Machine-learning estimates, not calculations

Formula	Symmetry	Case	Theory	Remark	Result
zircon, ZrSiO4	-	complex of the Li_i defect and the P-on-Si substitution at nearest-neighbour separation	ML-estimated HSE06	-	binding energy (positive if they attract) (P_Si(-1) + Li_i(-1) → P_Si–Li_i(-2)) 1.41 eV
zinc-blende ZnS	-	first-neighbour pair formed by one Mo atom in place of a host Zn atom and a single Si atom replacing Zn	ML-predicted HSE06	shallow levels aren't counted	transition level for +1/0 relative to the VBM 2.37 eV
ZrO2	P21/c	+1 state of interstitial Sb atoms, monoclinic	surrogate HSE06	-	rate-limiting migration barrier 2.38 eV
silicon	-	W occupying one Si site paired with an extra Mn atom between lattice sites at nearest-neighbour distance	surrogate HSE06	shallow levels aren't counted	position of the +2/+1 level above the VBM 0.3 eV